Properties predicted by machine learning:

Al₀.₇₂Li₀.₂₁Si₀.₀₇O₁.₃₂₅ glass; ML-r²SCAN with HSE06's shift (remark: a learned potential made the glass; this method failed a lab check); predicted Tauc optical gap: 5.68 eV
amorphous Hf41Si26Sn18N15 oxide; ML-r²SCAN with HSE06's shift (remark: a learned potential made the glass; this method failed a lab check); predicted Tauc optical gap: 4.44 eV
Hf₀.₅₁Ta₀.₄₁Al₀.₀₈O₂.₁₆₅ glass; ML-r²SCAN with HSE06's shift (remark: a learned potential made the glass; this method failed a lab check); predicted Tauc optical gap: 4.89 eV
amorphous Bi46Zr37Mg17 oxide; ML-r²SCAN with HSE06's shift (remark: a learned potential made the glass; this method failed a lab check); predicted Tauc optical gap: 3.55 eV